Machine-learning estimates, not calculations

Q: What does estimated r²SCAN+rVV10 give for R-3m HgIn(01-12) on Pm-3m HfRu(100)?
A: The separation work is 3.08 J m⁻².

Q: What does estimated r²SCAN+rVV10 give for tetragonal NbPd3(001) on top of cubic Nb3Sn(110)?
A: The separation work is 4.63 J m⁻².

Q: What does estimated r²SCAN+rVV10 give for Pm-3m ScF3(100) on Fm-3m MgO(100)?
A: The separation work is 0.38 J m⁻².

Q: What does estimated r²SCAN+rVV10 give for wurtzite-derived Mg2PN3(100) on top of monoclinic HfO2(11-1)?
A: The separation work is 1.2 J m⁻².